However they are worded, all statements below give machine-learned estimates of the named method's results, not calculations or measurements. Some random noise has been added.

In this work, the work of separation (relaxed separated slabs minus the joined interface, per unit area, with the impurity on its preferred side) for an interface holding 13.5 atoms of H per square nanometre between TiN(001) and fluorite-type NiSi2(110) (remark: this method has passed no lab check, and failed one on pairs that react) at the ML-r2SCAN+rVV10 level is 0.4 J/m2.
Applied to an interstitial Ti atom and one Ti atom in an interstitial position side by side in MoS2 (P63/mmc), ML-HSE06 gives the neutral-state binding energy as about 0.8 eV.
[ML-HSE06] The defect-pair binding energy (all species neutral, positive for attraction) for the Co-on-Ga substitution adjacent to a single C atom replacing As in zinc-blende GaAs is about -0.16 eV.
Note that the ML-r2SCAN+rVV10 relaxed work of separation (impurity left on the energetically preferred surface) for Ag(111) deposited over 4.9 N atoms per square nanometre on LaInO3(010) (orthorhombic perovskite structure) (remark: this method failed a lab check: a work of adhesion's change between two substrates) is 1.0 J/m².
The predicted pair binding energy (energy of the isolated neutral defects minus that of the neutral pair) for a single Cl interstitial adjacent to an interstitial Cl atom in germanium, using ML-HSE06, is 0.1 eV.
For the Ga-on-Ge substitution at the junction of ZrC and Ge(110) (remark: an idealized interface), we find the ML-r2SCAN energy of segregation (dopant at the optimal interface site minus dopant in the semiconductor) to be -1.05 eV.
The ML-r2SCAN prediction for the segregation energy (negative when the best interface site is more stable than a site inside the semiconductor) of Al occupying one Si site at the interface of Si(110) with an overlayer of RhO2 (remark: an idealized interface) is -1.17 eV.
Turning to Si (Fd-3m) containing the O-on-Si substitution and Al substituting for Si as nearest neighbours, the ML-HSE06 binding energy (separated minus paired, all defects neutral) amounts to 1.6 eV.
Modelling the S_i defect at the Mo3Ge/SiGe(110) interface (remark: an idealized interface) with ML-r2SCAN, one finds that the minimum segregation energy (interface minus semiconductor interior, at the most favourable site) is about -2.3 eV.
With the ML-r2SCAN+rVV10 functional, the relaxed interfacial work of separation for a film of Pt(111) on α-cristobalite-type SiO2(001) with 0.40 ML of C at the interface (remark: this method failed a lab check: a work of adhesion's change between two substrates) works out to about 2.0 J/m2.
For the Sr(001)/Ti-ended aluminium diboride-type TiB2(0001) interface after the addition of Cl at a coverage of 2.00 ML (remark: this method has passed no lab check, and failed one on pairs that react), the impurity-modified work of separation expected from ML-r2SCAN+rVV10 is 0.9 J/m2.
